Rough figures, taken from calculations and perturbed at random.

What does approximate HSE06 give for the transition level above valence band (-2/-3) of the V_Al defect in corundum (Al2O3) (remark: v_Al can rearrange into a lower defect)? about 1.80 eV.
The table lists the approximate r2SCAN migration barrier (along [0 0 1]) for Hf migration by the interstitial mechanism in Ga2O3 (C2/m, β-phase, charge +4) (remark: In r2SCAN a form with the displaced host atom further from the guest, or the host further rearranged, lies up to 0.4 eV below the lowest compact form) as about 1.47 eV.
For the segregation energy (from the interior of GaN) of substitutional Ge on the Al or Ga site at the Al0.25Ga0.75N/GaN(0001) heterointerface (2.85 x 10^14 cm^-2), approximate HSE06 yields 0.02 eV.
Our approximate HSE06 estimate of the migration barrier (within the (0 0 1) plane) for vanadium migration by the interstitial mechanism in BeO (P63mc, wurtzite, charge +2, unpaired electrons: 3) is about 1.20 eV.
For Ge migration by the vacancy mechanism in TiSi2 (Fddd, C54, on Si's site, paired with a vacancy of Si), the top of the highest hop in which the guest moves at the approximate r2SCAN level of theory is about 0.65 eV.
The value we adopt for the approximate r²SCAN (Ansatz, relaxing) segregation energy per defect of a (10-13) ruthenium grain boundary in its second structural form with S occupying the spacious substitutional site is -1.23 eV.
Property: migration barrier (in all three dimensions); system: diffusion of phosphorus-site arsenic via phosphorus vacancies in gallium phosphide GaP (F-43m, zinc-blende, -1 charge state); approximate r2SCAN value: 2.3 eV.
[approximate r2SCAN] The solute-vacancy binding energy (positive if they attract) for diffusion of rhodium-site ruthenium via rhodium vacancies in Rh (Fm-3m, fcc) is 0.06 eV.
Applied to Bi incorporated on the As sublattice at the In0.25Ga0.75As-on-GaAs(001) interface (1.56 x 10^14 cm^-2), approximate r2SCAN gives the shift of the band offsets (In0.25Ga0.75As less GaAs) as 0.0 eV.
Evaluating the free energy of segregation to grain boundaries for molybdenum containing dissolved vanadium at 500 kelvin with approximate r2SCAN gives 0.03 eV.
Property: migration barrier (in all three dimensions); system: N migration by the interstitial mechanism in W (Im-3m, bcc); approximate r2SCAN value: 1.25 eV.
The approximate HSE06 number for the transition level above valence band (+1/0) of W on Zr's site in monoclinic ZrO2 (P21/c) is 3.25 eV.
